Surrogate-model predictions for known or invented materials (not simulated directly):

According to ML-r2SCAN+rVV10 with HSE06 band edges, a missing lead atom (v(Pb)) in cubic LiScNiPb in F-43m, no. 216 (remark: further charges may be stable) has a (-1/0) defect level below the bottom of the conduction band of 0.38 eV.
At the ML-DFT-HSE06 level, tin substituting for bismuth (Sn(Bi)) in monoclinic BaBi2La4O10 in P2_1/c, no. 14 (remark: further charges may be stable) shows a (-1/0) defect level below the bottom of the conduction band of 1.74 eV.
According to ML-DFT-HSE06, a silicon antisite on the hafnium site (Si(Hf)) in monoclinic Hf2SiS6 in C2/m, no. 12 (remark: further charges may be stable) has a (-1/0) defect level below the bottom of the conduction band of 0.01 eV.
At the ML-DFT-HSE06 level, nitrogen substituting for oxygen (N(O)) in orthorhombic Ba2SnO4 in Pbam, no. 55 (remark: further charges may be stable) shows a (-1/0) defect level below the bottom of the conduction band of 1.67 eV.
At the ML-r2SCAN with HSE06 band edges level, a missing oxygen atom (v(O)) in orthorhombic Mg2ZnSe2O in Cmc2_1, no. 36 (remark: further charges may be stable) shows a (-1/0) defect level below the bottom of the conduction band of 0.01 eV.
According to ML-r2SCAN+rVV10 with HSE06 band edges, oxygen substituting for selenium (O(Se)) in monoclinic Si2SeS3 in Cm, no. 8 (remark: further charges may be stable) has a (-1/0) defect level below the bottom of the conduction band of 0.02 eV.
At the ML-DFT-HSE06 level, silver substituting for carbon (Ag(C)) in trigonal WSi35C36 in P3m1, no. 156 (remark: further charges may be stable) shows a (-1/0) defect level below the bottom of the conduction band of 0.72 eV.
According to ML-r2SCAN with HSE06 band edges, antimony substituting for oxygen (Sb(O)) in hexagonal Ba4Nb2O9 in P6_3/m, no. 176 (remark: further charges may be stable) has a (-1/0) defect level below the bottom of the conduction band of 2.11 eV.
At the ML-DFT-HSE06 level, Nb on W's site in Sr3WN4 in Pmn21 (remark: further charges may be stable) shows a (-1/0) defect level below the bottom of the conduction band of 2.36 eV.
According to ML-DFT-HSE06, arsenic substituting for oxygen (As(O)) in hexagonal Ho2O3 (remark: further charges may be stable; 4f levels left out) has a (-1/0) defect level below the bottom of the conduction band of 3.14 eV.
At the ML-r2SCAN+rVV10 with HSE06 band edges level, As on Se's site in ScSiSe3 in R-3 (remark: further charges may be stable) shows a (-1/0) defect level below the bottom of the conduction band of 0.95 eV.
According to ML-DFT-HSE06, lanthanum substituting for strontium (La(Sr)) in orthorhombic Sr2MgBiSb in Cmc2_1, no. 36 (remark: further charges may be stable) has a (-1/0) defect level below the bottom of the conduction band of 0.01 eV.
At the ML-r2SCAN with HSE06 band edges level, Fe on Mg's site in CsK7Mg4At16 in Cmc21 (remark: further charges may be stable) shows a (-1/0) defect level below the bottom of the conduction band of 0.51 eV.
According to ML-DFT-HSE06, carbon substituting for arsenic (C(As)) in orthorhombic NiAgAsO4 in Cmcm, no. 63 (remark: further charges may be stable) has a (-1/0) defect level below the bottom of the conduction band of 1.77 eV.
At the ML-r2SCAN with HSE06 band edges level, nitrogen substituting for oxygen (N(O)) in tetragonal KLiLaSbO5 in P4/nmm, no. 129 (remark: further charges may be stable) shows a (-1/0) defect level below the bottom of the conduction band of 2.68 eV.
According to ML-r2SCAN+rVV10 with HSE06 band edges, arsenic substituting for sulfur (As(S)) in monoclinic Ag2In2Te3S in C2, no. 5 (remark: further charges may be stable) has a (-1/0) defect level below the bottom of the conduction band of 0.61 eV.